Estimates from a network trained on simulations (not calculations):

| Crystal | Functional | Remark | Result |
|---|---|---|---|
| GaAs/Hg0.375Cd0.625S0.25Te0.75 on CdTe(001) | ML-HSE06 + spin-orbit coupling | this method failed a lab check | conduction band offset (Hg0.375Cd0.625S0.25Te0.75 relative to GaAs) 0.37 eV |
| junction between InP and Zn0.25Cd0.125Mg0.625Se, (001) orientation, at the in-plane lattice constant of InP | ML-HSE06 + spin-orbit coupling | this method failed a lab check | conduction band offset (Zn0.25Cd0.125Mg0.625Se relative to InP) 0.50 eV |